# Learned estimates of DFT results for materials that may not exist (not calculations)

formula  space group  system  method  remark  result
ZrRu(110) (Pm3̄m) on a gallium(III) selenide (010) (Cc) substrate  -  -  ML-r2SCAN+rVV10 with HSE06 band edges  this method failed a lab check  n-type Schottky barrier 0.64 eV
La2 S12 W3  #60  La and W on each other's sites, charge: 0  ML-DFT (r2SCAN)  -  close anti-site pair energy 4.12 eV
Al1 Ce6 Cs1 S2 Te15 Th3  #1  -  ML-r2SCAN+rVV10  -  G-modulus 14.8 GPa
tungsten mononitride (101̄0) (P6̄m2) on a lithium zinc phosphide (110) (F4̄3m) substrate  -  -  ML-r2SCAN+rVV10 with HSE06 band edges  this method failed a lab check  n-type Schottky barrier 1.21 eV
Cu1 K1 Te2 Zn1  #62  K and Cu on each other's sites, charge: 0  ML-DFT (r2SCAN)  -  close anti-site pair energy 2.46 eV
Ir2 O5 Sr1  #57  -  ML-DFT (r2SCAN)  -  G-modulus 59 GPa
CsTiP2  Fd-3m  (110) surface  ML-DFT (r2SCAN)  -  surface energy 0.39 J m-2
C₁₅H₁₈Br₂O  #5  -  ML-r2SCAN+rVV10  -  hole mass 9.0 mₑ
La2ScAlS6  P21/c  -  ML-hybrid DFT (HSE06)  -  ε_inf 6.69
Ca3Al5Fe2Si6  I-4m2  -  ML-DFT (r2SCAN)  -  enthalpy of formation -0.29 eV per atom
Ca2 Nd1 O6 Sb1  #9  -  ML-DFT (r2SCAN)  -  electron effective mass m* 0.55 mₑ
La8 Te9 Y2  #12  -  ML-DFT (LDA)  -  compression modulus 67 GPa
Nb1 Ni1 Sn1  #194  -  ML-DFT (r2SCAN)  -  enthalpy of formation -0.16 eV per atom
β-Al₁.₅Ga₀.₅O₃–β-Al₀.₇₅In₀.₅Ga₀.₇₅O₃ heterointerface, (010) orientation, at the in-plane lattice constant of β-AlIn₀.₂₅Ga₀.₇₅O₃  -  -  an ML model of a dielectric-dependent hybrid with spin–orbit coupling  this method failed a lab check  conduction band offset ΔE_c (positive if lower in β-Al₁.₅Ga₀.₅O₃) -1.58 eV
a-TeO₂-Bi₂O₃-TiO₂ (molar ratio 67.5:25:7.5)  -  -  ML-DFT (r2SCAN)  a learned potential made the glass  static dielectric constant 25.3
TiIr₃(110) (Pm3̄m) on a copper gallium sulfide (110) (I4̄2d) substrate  -  -  ML-r2SCAN+rVV10 with HSE06 band edges  this method failed a lab check  n-type Schottky barrier 1.04 eV